A fitted model's guesses

compound; symmetry; case; functional; remark; result
Bi2Ge3O9; P63/m; Te on Bi's site; ML-DD-RSH-CAM; further charges may be stable; (0/1+) charge transition level above the VBM 4.15 eV
monoclinic BaCa2SnTe4; Cm, #8; (110)-oriented surface; ML-DFT-r2SCAN; -; surface energy σ 0.34 J m⁻²
trigonal Ba3O2Se; P-3m1, #164; (10-11)-oriented surface, from the bulk band edges; ML-DFT-r2SCAN; -; IP 3.66 eV
KRb3H4; Pbcm; (201) surface; ML-r2SCAN+rVV10; -; surface energy σ 0.29 J m⁻²
monoclinic Rb6Sn8SbBr24; C2/c, #15; (100)-oriented surface; ML-DFT-r2SCAN; -; surface energy σ 0.06 J m⁻²
AlCa on a HfO2 substrate, interfacial oxygen 4.5 nm⁻²; -; -; ML-DFT-r2SCAN; "a learned potential made the glass; this method failed a lab check"; effective work function 3.33 eV
RbLiMoO4; Cc; interstitial H; ML-DFT-HSE06; further charges may be stable; (1−/0) charge transition level above the VBM 5.15 eV
tetragonal BaNi2GaSi; P4/nmm, #129; -; ML-DFT-r2SCAN; -; plasma energy 4.20 eV
Co3Al on a SiO2 substrate; -; -; ML-DFT-r2SCAN; a learned potential made the glass; unrelaxed work of separation 0.89 J m⁻²
amorphous Si44La34Sc22 oxide; -; -; an ML model of a learned potential; -; ρ 4.22 g/cm3
tetragonal Zn2Rh2Al; I4/mmm, #139; (001)-oriented surface; ML-DFT-r2SCAN; -; workfunction 3.53 eV
trigonal Sr2CaAl2Ge2; P-3m1, #164; -; ML-DFT-r2SCAN; -; bulk modulus B_0 42.3 GPa
rhombohedral Zr3Ru4In; R-3m, #166; -; ML-DFT-r2SCAN; -; formation enthalpy -0.63 eV atom⁻¹
La2O3-HfO2-P2O5 glass (molar ratio 65.8:29.1:5.1); -; -; ML-r2SCAN+rVV10; a learned potential made the glass; ρ 6.58 g/cm3
amorphous B32Al31Si25La12 oxynitride with 48% N; -; -; ML-r2SCAN+rVV10; a learned potential made the glass; formation energy relative to the pure elements -2.11 eV atom⁻¹
orthorhombic Na3Be2ZnP3; Cmcm, #63; neutral Na vacancy (V_Na), Na-rich; ML-DFT-r2SCAN; -; E_f 1.99 eV
tetragonal Pd4Se (100) contact to orthorhombic CoAsS (010); -; -; ML-r2SCAN+rVV10 with HSE06 band edges; this method failed a lab check; E_c − E_F at the interface 0.81 eV
triclinic Ir5Ge11Ru3Te13; P-1, #2; -; ML-DFT-r2SCAN; -; shear modulus μ 71 GPa
amorphous SiO2/HfO2 with a dipole layer of Nd oxide (3.6×10¹⁴ cations/cm²); -; -; ML-DFT-r2SCAN; "a learned potential made the glass; this method failed a lab check; the HfO2 is largely crystalline"; threshold voltage shift -0.574 V
Sn (100)/ZnO (11−20) interface; -; -; ML-r2SCAN+rVV10 with HSE06 band edges; -; E_c − E_F at the interface -0.14 eV
orthorhombic Ca7AlRu2O13; Imm2, #44; -; ML-r2SCAN+U; without LO-TO splitting; highest Γ-point phonon frequency 802 cm⁻¹
Pd (001)/RhSi (110) interface; -; -; ML-r2SCAN+rVV10; this method failed a lab check; interfacial work of separation 3.86 J m⁻²
Ga0.1875Al0.8125Sb/Ga0.375Al0.625Sb, strained to InAs (001); -; -; ML-HSE06 with spin–orbit coupling; this method failed a lab check; conduction band discontinuity ΔE_c (positive if higher in Al0.625Ga0.375Sb) 0.01 eV
NbRh/GaN (000-1) Schottky junction; -; -; ML-r2SCAN with HSE06 band edges; this method failed a lab check; E_c − E_F at the interface 0.60 eV